Estimated by a model fitted to DFT

Formula; Symmetry; System; Theory; Binding energy of the complex (positive if bound) for EF at the VBM [eV]
4H-silicon carbide; P63mc; vanadium replacing carbon next to barium replacing silicon; ML-DFT-HSE06; 1.48